Q: What does ML-r2SCAN+rVV10 give for Ga as a dilute alloying solute in rhombohedral Bi (R3̄m)?
A: The heat of solution from its element is 0.6 eV.

Task: estimate the ML-DFT (r2SCAN) result for Sn as a dilute alloying solute in cubic Cr (P4₁32).
Answer: heat of solution from its element 0.9 eV

Q: What does ML-DFT (r2SCAN) give for Sb as a dilute alloying solute in bcc Ta?
A: The heat of solution from its element is -0.5 eV.

Q: What does ML-DFT (r2SCAN) give for Mo as a dilute alloying solute in cubic V (Fm3̄m)?
A: The heat of solution from its element is -0.2 eV.